{"formula": "Co2GaHf2Ir2Mg", "sg": "P2/c, #13", "xc": "ML-r2SCAN meta-GGA", "formation energy per atom including spin-orbit coupling [eV/atom]": -0.61}